Surrogate-model predictions for possibly hypothetical materials (not first-principles results):

La₄FSe₂Te (P6mm) / ML-r2SCAN+rVV10 / C_abs/V of a small sphere in water (700–1350 nm): 11.5 μm²/μm³
Ba₂Pd₄PtGa₃ (P4̄m2) / ML-DFT (r2SCAN) / C_abs/V of a small sphere in water (700–1350 nm): 6.12 μm²/μm³
Sr₂InZn₂ (C2/c) / ML-DFT (r2SCAN) / C_abs/V of a small sphere in water (700–1350 nm): 4.64 μm²/μm³
Hf₅CN₄ (P4/mmm) / ML-DFT (r2SCAN) / C_abs/V of a small sphere in water (700–1350 nm): 1.19 μm²/μm³
CaLa₅Zn₂GePd (P6₃mc) / ML-DFT (r2SCAN) / C_abs/V of a small sphere in water (700–1350 nm): 5.14 μm²/μm³
Ca₃Ni₆Pd₅ (Immm) / ML-DFT (r2SCAN) / C_abs/V of a small sphere in water (700–1350 nm): 4.88 μm²/μm³
Sr₆Co₂Cu (P3̄1m) / ML-DFT (r2SCAN) / C_abs/V of a small sphere in water (700–1350 nm): 8.26 μm²/μm³
Sc₇Ca₂ (P3̄1m) / ML-DFT (r2SCAN) / C_abs/V of a small sphere in water (700–1350 nm): 6.56 μm²/μm³
Y3Rh2Pt7 (R-3m) / ML-DFT (r2SCAN) / C_abs/V of a small sphere in water (700–1350 nm): 3.82 μm²/μm³
Ag₃RuF₈ (C222) / ML-DFT (r2SCAN) / C_abs/V of a small sphere in water (700–1350 nm): 4.84 μm²/μm³
Zr₅Ru₄Ag (P4/mmm) / ML-DFT (r2SCAN) / C_abs/V of a small sphere in water (700–1350 nm): 4.70 μm²/μm³
Zr₂NiPt₃ (Cm) / ML-DFT (r2SCAN) / C_abs/V of a small sphere in water (700–1350 nm): 4.96 μm²/μm³
NaCu2Sn (P-3m1) / ML-r2SCAN+rVV10 / C_abs/V of a small sphere in water (700–1350 nm): 6.39 μm²/μm³
Sc₂MgCu₂Zn₂Al (P4̄m2) / ML-DFT (r2SCAN) / C_abs/V of a small sphere in water (700–1350 nm): 5.84 μm²/μm³
Hf₄Ru₃Cu (Pmmm) / ML-DFT (r2SCAN) / C_abs/V of a small sphere in water (700–1350 nm): 5.04 μm²/μm³
Au₂CdSb (Fm3̄m) / ML-DFT (r2SCAN) / C_abs/V of a small sphere in water (700–1350 nm): 3.02 μm²/μm³